# Output of a DFT surrogate for possibly hypothetical materials

Rh2MgGe (space group Fm-3m, no. 225)
functional: ML-DFT (PBEsol)
estimated band gap: 0.00 eV

hexagonal calcium monophosphide (10-10)/cubic cadmium sulfide (110) stack
functional: ML-r2SCAN+rVV10
remark: this method failed a lab check
work of separation: 1.22 J/m²

Si0.46875Ge0.46875Sn0.0625/SiGe (31.25% Ge) interface on Ge(110)
functional: ML-HSE06 + SOC
remark: this method failed a lab check
hole barrier from the first layer into the second: 0.14 eV

crystalline Tc3W gate on hafnium oxide
functional: ML-r2SCAN meta-GGA
remark: a learned potential made the glass
unrelaxed work of separation: 2.43 J/m²